Estimates for ideal, clean interfaces

[ML-r²SCAN+rVV10] Pbcn Mo₂C(010) on a P-3m1 Ta₂C(0001) substrate: work of separation = 5.33 J/m2
[ML-r²SCAN+rVV10] P6/mmm Li₃N(11-20) on a P-3m1 Mg₃Nb₆O₁₁(10-10) substrate: work of separation = 2.74 J/m2
[ML-r²SCAN+rVV10] P4mm BaTiO₃(110) on a Fddd Sc₂Te₃(001) substrate: work of separation = 1.26 J/m2
[ML-r²SCAN+rVV10] P6/mmm VB₂(10-12) on a Pm-3m NiAl(110) substrate: work of separation = 3.57 J/m2
[ML-r²SCAN+rVV10] Pnma Ni2Ge(100) on I4/mmm Bi2O2Se(103) (remark: this method failed a lab check: work of separation): work of separation = 1.27 J/m2
[ML-r²SCAN+rVV10] P6₃/mmc Tc(10-10) on a P6₃/mmc Ti₂AlN(10-10) substrate: work of separation = 2.95 J/m2
[ML-r²SCAN+rVV10] I4/mmm In(001) on a R-3m YOF(0001) substrate (remark: this method failed a lab check: work of separation): work of separation = 0.28 J/m2
[ML-r²SCAN+rVV10] P6₃/mmc NbSe₂(0001) on a P6₃/mmc Zn(0001) substrate: work of separation = 0.81 J/m2
[ML-r²SCAN+rVV10] I4/mcm TiSb2(112) on P63/mmc MoS2(0001) (remark: this method failed a lab check: work of separation): work of separation = 0.48 J/m2
[ML-r²SCAN+rVV10] R3m NiS(10-11) on an I4/mcm CuAl₂(101) substrate: work of separation = 1.98 J/m2
[ML-r²SCAN+rVV10] P6₃/m Nb₃S₄(10-10) on a C2/m Nb₂Se(100) substrate: work of separation = 2.21 J/m2
[ML-r²SCAN+rVV10] Pm-3m CsPbBr3(110) on Pna21 BiInO3(010): work of separation = 0.69 J/m2
[ML-r²SCAN+rVV10] R-3c Al₂O₃(01-12) on an Immm Na₂PtO₂(011) substrate: work of separation = 0.67 J/m2
[ML-r²SCAN+rVV10] Pm-3m TlCl(110) on a F-43m YNiBi(110) substrate: work of separation = 1.08 J/m2
[ML-r²SCAN+rVV10] I4₁/amd ThCl₄(101) on a P6₃/mmc InSe(0001) substrate: work of separation = 0.17 J/m2
[ML-r²SCAN+rVV10] Pm-3n V₃Sn(111) on an I4₁/amd YPO₄(100) substrate (remark: this method failed a lab check: work of separation): work of separation = 1.32 J/m2